We used a machine-learned model to estimate what the named method would give for every value below; these are not calculations or measurements. Some random noise has been added.

Turning to the Rh(001)/rhombohedral trifluoride-type AlF3(10-10) stack with 10.0 atoms of F per square nanometre between the layers (remark: this method failed a lab check: a work of adhesion's change between two substrates), the estimated r2SCAN+rVV10 interfacial work of separation amounts to 0.5 J/m2.
This section concerns SiGe, ordered as zinc blende (the real alloy is random) with a single B atom replacing Si sitting right next to Se substituting for Si, whose binding energy (drop in energy from two distant neutral defects to one neutral pair) in estimated HSE06 is about 1.35 eV.
The estimated r2SCAN data give the dopant segregation energy (positive if the dopant prefers the semiconductor interior to every interface site) for an interface between V2B3 and Si(001) containing the Mg-on-Si substitution (remark: an idealized interface) as about -3.5 eV.
In estimated HSE06, the pair stabilization energy (energy saved by combining two neutral defects into a neutral complex) associated with the Au_i defect with the B interstitial as its nearest neighbour in Ge (Fd-3m) is 1.6 eV.
Note that the estimated HSE06 total binding energy (energy released on assembling the neutral cluster from isolated neutral defects) for the vacancy-centred InS3V cluster in germanium is about 7.0 eV.
Method: estimated HSE06; property: binding energy (energy released when two neutral defects form a neutral pair); structure: Y substituting for Ge and Br on the Ge sublattice on neighbouring sites in Ge (Fd-3m); value: 3.2 eV.
